Machine-learning estimates, not calculations

| compound | method | remark | work of separation W_sep [J/m²] |
|---|---|---|---|
| Pd (111) on a LiBr (110) substrate | ML-predicted r2SCAN+rVV10 | this method failed a lab check: work of separation | 0.75 |
| PtSi (011) on a Pd₃S (001) substrate | ML-predicted r2SCAN+rVV10 | - | 2.79 |